Estimated by a model fitted to DFT

Q: What does ML-predicted r²SCAN+rVV10 give for Ir(100) grown on FeAl₃Si₂(001)?
A: The work of separation is 5.58 J/m².

Task: estimate the ML-predicted r²SCAN+rVV10 result for AgInS₂(101) grown on NaYS₂(0001).
Answer: work of separation 0.43 J/m²

Task: estimate the ML-predicted r²SCAN+rVV10 result for Ag(100) grown on LiPd(101̄1).
Answer: work of separation 2.08 J/m²

Q: What does ML-predicted r²SCAN+rVV10 give for NaCl(100) grown on LiAlSi(100)?
A: The work of separation is 0.37 J/m².

Q: What does ML-predicted r²SCAN+rVV10 give for ZrPtGe(001) grown on Ni₂Ge(001)?
A: The work of separation is 3.58 J/m².

Task: estimate the ML-predicted r²SCAN+rVV10 result for Fm-3m TaC(100) on Pbca HfO2(001) (remark: this method failed a lab check: work of separation).
Answer: work of separation 1.86 J/m²

Q: What does ML-predicted r²SCAN+rVV10 give for Cr₅B₃(101) grown on ZrTe(101̄0)?
A: The work of separation is 1.91 J/m².

Q: What does ML-predicted r²SCAN+rVV10 give for SnWO₄(010) grown on Bi₂MgO₆(101)?
A: The work of separation is 2.5 J/m².

Task: estimate the ML-predicted r²SCAN+rVV10 result for NbIr₃(100) grown on AlSb(100) (remark: this method failed a lab check: work of separation).
Answer: work of separation 3.88 J/m²

Task: estimate the ML-predicted r²SCAN+rVV10 result for LiPb(101̄1) grown on ZnSe(100) (remark: this method failed a lab check: work of separation).
Answer: work of separation 1.11 J/m²

Task: estimate the ML-predicted r²SCAN+rVV10 result for Li(111) grown on Re(0001).
Answer: work of separation 2.52 J/m²

Q: What does ML-predicted r²SCAN+rVV10 give for Mo-terminated Mo₂B(001) covered by Al(001) (remark: this method has passed no lab check, and failed one on pairs that react)?
A: The work of separation is 4.21 J/m².

Task: estimate the ML-predicted r²SCAN+rVV10 result for LaCd(110) grown on CuInTe₂(110) (remark: this method failed a lab check: work of separation).
Answer: work of separation 1.46 J/m²

Task: estimate the ML-predicted r²SCAN+rVV10 result for DyH₂(111) grown on Ti(101̄0).
Answer: work of separation 2.29 J/m²

Task: estimate the ML-predicted r²SCAN+rVV10 result for MoP₂(010) grown on V₃Sb(100).
Answer: work of separation 3.14 J/m²

Task: estimate the ML-predicted r²SCAN+rVV10 result for fcc Co(111) grown on BaTiF₆(101̄0) (remark: this method failed a lab check: work of separation).
Answer: work of separation 0.32 J/m²

Task: estimate the ML-predicted r²SCAN+rVV10 result for P63/mmc Ta2AlC(0001) on P-3m1 SnS2(0001) (remark: this method failed a lab check: work of separation).
Answer: work of separation 4.11 J/m²

Q: What does ML-predicted r²SCAN+rVV10 give for V₂GaC(101̄0) grown on CuScS₂(112̄0) (remark: this method failed a lab check: work of separation)?
A: The work of separation is 1.03 J/m².

Q: What does ML-predicted r²SCAN+rVV10 give for CuInSe₂(110) grown on Ca₃PN(110)?
A: The work of separation is 1.02 J/m².

Task: estimate the ML-predicted r²SCAN+rVV10 result for MgAl₂C₂(0001) grown on KLaO₂(0001).
Answer: work of separation 0.17 J/m²

Q: What does ML-predicted r²SCAN+rVV10 give for Cu(100) grown on Sb₂Te(0001)?
A: The work of separation is 1.37 J/m².

Q: What does ML-predicted r²SCAN+rVV10 give for NbAs₂(201̄) grown on Pb(100)?
A: The work of separation is 1.29 J/m².

Q: What does ML-predicted r²SCAN+rVV10 give for InP(100) grown on KYS₂(101̄4)?
A: The work of separation is 0.79 J/m².

Task: estimate the ML-predicted r²SCAN+rVV10 result for TaSi₂(101̄0) grown on ZnSnAs₂(110) (remark: this method failed a lab check: work of separation).
Answer: work of separation 1.81 J/m²